Li6Be2IrPt4Rh3C4 in Cmcm was studied in ML-r2SCAN+rVV10, where its Fermi-surface rms average of v_F equals 5.53 ×10⁵ m/s.